Estimates, from a fitted model

# ML-estimated band gap [eV]; ML-estimated melting point [K]
V0.0009Cd0.9991S 2.46 1726
La1.25Eu0.75Hf2O5S2 2.31 2159
KTbO2 5.42 2181
Nb2CuCo3O9 2.21 1620
Ga0.3In0.7As0.76Sb0.24 0.40 1044
CsPbBr0.26Cl2.74 2.88 814
Gd1.13Sc0.87Se3 1.19 1722
Ho4.6Ga0.4S7 2.66 1777
DyV2NdO8 3.53 1981
tetragonal Sr0.03TiPb0.97O3 (P4mm) 3.59 1417
Fm-3m Ba2TbTaO6 4.37 2858
Hg0.4Cd3.6GeS6Co0.005 2.40 1231
Ge0.14Sn0.86S 1.26 944
Li3Sb0.8Bi0.2Te3 1.03 856
Ti2P3HO12 3.45 1164
Li0.2Cu1.022Ga5.187Se7.591 1.93 1265
GaSeI7 1.65 421
CuSr0.97Mg0.03O2 1.36 1620
Si3As3Pt 1.04 1243
Cu2ZnSn0.7Si0.3S4 1.77 1288
PRhS4 1.65 1011
DyMnO2.9S0.1 2.65 1848
KN8 4.88 477
La0.9Sc0.1N5Si3 4.62 2166
Cu1.49Fe0.51O 1.73 1317
Sr2CaB2O6 6.55 1704
R3m CoH6CN3F4 4.17 493
Ag2Cu(SeO3)2 2.57 797
P0.96Ga0.04 1.22 859
In0.6Ga0.3As0.7P0.4 1.02 1113
CeSe0.6O1.4N0.0042 2.11 2149
Tl0.39K0.61AsSe2 1.68 679